Surrogate-model predictions

[surrogate r2SCAN] corundum Al₂O₃, migration of the As interstitial, 1+ charge state: migration barrier = 2.15 eV
[surrogate r2SCAN] 4H-SiC, migration of the N interstitial, 3+ charge state: migration barrier = 1.63 eV
[surrogate HSE06] wurtzite BeO, migration of the Pt interstitial, 1+ charge state: migration barrier = 1.22 eV
[estimated HSE06] TiO2 (P42/mnm), F migration by the interstitial mechanism, rutile, charge -1: migration barrier = 0.44 eV
[surrogate HSE06] zircon-type ZrSiO₄, vacancy-assisted diffusion of substitutional Cl on O sites, 1+ charge state: migration barrier = 4.35 eV
[ML-predicted HSE06] fluorite-type CaF₂, migration of the Te interstitial, neutral charge state: migration barrier = 0.69 eV
[ML-r2SCAN] diamond-cubic C, migration of the Fe interstitial, neutral charge state: migration barrier = 1.88 eV
[surrogate r2SCAN] rhombohedral YOF, migration of the Ru interstitial, 1+ charge state: migration barrier = 2.04 eV
[estimated HSE06] AlAs (F-43m), Br migration by the interstitial mechanism, zinc-blende, charge +1: migration barrier = 1.37 eV
[surrogate r2SCAN] Ge (Fd-3m), Co migration by the interstitial mechanism, diamond-cubic, charge +3: migration barrier = 0.7 eV
[ML-HSE06] ZrO2 (P21/c), Ag migration by the interstitial mechanism, monoclinic, charge 0: migration barrier = 1.91 eV
[ML-estimated HSE06] diamond-cubic Si, migration of the Cr interstitial, 1- charge state: migration barrier = 0.84 eV
[ML-r2SCAN] zincblende ZnTe, vacancy-assisted diffusion of substitutional Be on Zn sites, 2- charge state: migration barrier = 1.42 eV
[estimated r2SCAN] wurtzite ZnO, vacancy-assisted diffusion of substitutional Sr on Zn sites, 2- charge state: migration barrier = 1.44 eV
[ML-estimated r2SCAN] monoclinic HfO₂, vacancy-assisted diffusion of substitutional B on Hf sites, 5- charge state: migration barrier = 2.67 eV
[ML-estimated r2SCAN] rocksalt TiC, vacancy-assisted diffusion of substitutional Nb on Ti sites: migration barrier = 5.33 eV
[ML-predicted HSE06] zircon-type HfSiO₄, migration of the N interstitial, 1- charge state: migration barrier = 1.32 eV
[ML-estimated r2SCAN] garnet Y₃Al₅O₁₂, migration of the Ta interstitial, 3+ charge state: migration barrier = 1.47 eV
[ML-r2SCAN] WC-type TaN, vacancy-assisted diffusion of substitutional In on N sites: migration barrier = 5.43 eV
[ML-estimated HSE06] GaN (P63mc), Zr migration by the interstitial mechanism, wurtzite, charge +2: migration barrier = 1.89 eV
[ML-predicted r2SCAN] zincblende GaP, vacancy-assisted diffusion of substitutional N on P sites, 3+ charge state: migration barrier = 2.2 eV
[ML-r2SCAN] zincblende ZnS, vacancy-assisted diffusion of substitutional Ge on Zn sites, neutral charge state: migration barrier = 1.8 eV
[ML-predicted r2SCAN] zincblende CdTe, migration of the N interstitial, 1- charge state: migration barrier = 0.92 eV
[ML-predicted HSE06] zincblende ZnSe, vacancy-assisted diffusion of substitutional Si on Zn sites, 2- charge state: migration barrier = 1.68 eV